Learned estimates of DFT results for materials that may not exist (not first-principles results).

Within ML-r2SCAN, Ni3Pt3Sn2 [No. 47] is found to have an ε_2 at 0.75 eV excluding the intraband (Drude) term of 41.

Within ML-r2SCAN, Mo2Al3 [No. 166] is found to have a min. plasma freq. of 3.1 eV.